Approximate values from a learned model (not first-principles results)

We ran ML-r²SCAN on a neutral N vacancy defect in tetragonal Y3N (I4/mmm) (N-rich regime) and found that its formation energy is 4.1 eV.

We ran ML-r²SCAN, quasi-harmonic to first order on monoclinic BaRa4Sr3W4O20 (C2/m) and found that its mean linear thermal expansion at 300 K by r2SCAN is 13 10⁻⁶/K.

We ran ML-r²SCAN+rVV10 on triclinic C12H11NO3S2 (P-1) and found that its hole mass is 7 m_e.

We ran ML-r²SCAN+rVV10 on monoclinic LaAgSnTe3 (P21/m) (remark: without LO-TO splitting) and found that its highest zone-center phonon frequency is 143 cm-1.

We ran ML-r²SCAN+rVV10 on orthorhombic ZrTeCl(001) surface (Pmmn) and found that its work function is 4.9 eV.

We ran ML-r²SCAN+rVV10 on monoclinic Al21In3Sb25P5 (P21/c) and found that its mean linear thermal expansion at 300 K is 5 ppm/K.

When tetragonal Ho2Pd2Sn (P4/mbm) is calculated with ML-r²SCAN, the phonon-limited resistivity at 300 K is 29 μΩ cm.

When Rb2Pd3PtO6 (P21/m) is calculated with ML-r²SCAN, the mean electron effective mass is 6 m_e.

We ran ML-HSE on rhombohedral Ca5VP4 (R-3m) and found that its predicted band gap is 1.2 eV.

When orthorhombic YGe2Mo2Pd2Pt (Cmcm) is calculated with ML-r²SCAN, the predicted band gap is 0.0 eV.

We ran ML-r²SCAN+rVV10 on monoclinic LiSrBiS3 (P21/m) (temperature: 300) and found that its mean lattice thermal conductivity with one isotope of each element at 300 K by the Boltzmann equation in r2SCAN is 1.7 W/(m K).

We ran ML-r²SCAN, from the Fermi surface on cubic Ga6Ni5Ge3Pd10 (F-43m) and found that its mean plasma frequency is 4.2 eV.

We ran ML-r²SCAN on amorphous ZrO2 with an Al overlayer (remark: a learned potential made the glass) and found that its unrelaxed work of separation is 2.1 J/m².

We ran ML-r²SCAN on monoclinic Sr2Ag5ScS6 (P21/m) (at 300 kelvin) and found that its isotopically pure lattice thermal conductivity is 0.5 W/(m K).

When amorphous 43.3Ga2O3·23.3In2O3·33.3TiO2 is calculated with ML-r²SCAN with HSE06's shift (remark: a learned potential made the glass; this method failed a lab check), the predicted Tauc gap is 3.6 eV.

When orthorhombic YCrGeO5 (Pbam) is calculated with ML-r²SCAN+U and HSE06, the electronic permittivity is 4.0.

When P63/m Ca5P3O12F(0001) on P-3m1 MgBe2N2(0001) is calculated with ML-r²SCAN+rVV10 with HSE06 band edges, the valence offset (film less substrate) is -3.2 eV.

When triclinic BiSe4 (P1) is calculated with ML-r²SCAN, the electronic permittivity by r2SCAN is 12.

We ran ML-r²SCAN on tetragonal LaNbCu6(112) surface (P4/mmm) and found that its work function is 3.7 eV.

When cubic CsScH3RuAu3(110) surface (Pm-3m) is calculated with an ML model of the study of adsorption in HSE06+D4 (starting from r²SCAN's structures), the adsorption energy of CO by HSE06+D4 is -1.7 eV.

When rhombohedral Na2SnBr6 (R3) is calculated with ML-r²SCAN+rVV10, the shear modulus is 7 GPa.

We ran ML-r²SCAN+rVV10 on amorphous Si77Na23 oxide (remark: a learned potential made the glass) and found that its formation energy is -2.9 eV/atom.

When amorphous Ga8Ge16S76 is calculated with ML-r²SCAN+D3 (remark: a learned potential made the glass), the formation energy is -0.2 eV/atom.

When ScPd2Ga/Ge(001) is calculated with ML-r²SCAN, the interface energy is 0.5 J/m².